Machine-learning estimates, not calculations

{"formula": "Pbam Ru5Si3(110) on Fm-3m Rb2O(110)", "xc": "ML-estimated r²SCAN+rVV10", "remark": "this method failed a lab check: work of separation", "W_sep [J/m^2]": 1.55}
{"formula": "cubic K(100)/cubic PrPt2(100)", "xc": "ML-estimated r²SCAN+rVV10", "W_sep [J/m^2]": 1.32}